Machine-learning estimates, not calculations

Crystal & Functional & Work of separation [J/m2] \\
\hline
I-4 Ti3Ge(110) on P6222 TaGe2(0001) & estimated r2SCAN+rVV10 & 3.41 \\
Fm-3m Ca(111) on P63/mmc La(0001) & estimated r2SCAN+rVV10 & 1.39 \\
Fd-3m YRh2(110) on P4/mbm Nb3B2(110) & estimated r2SCAN+rVV10 & 4.38 \\
Fm-3m InTe(100) on P6322 Ni3N(10-11) & estimated r2SCAN+rVV10 & 2.51 \\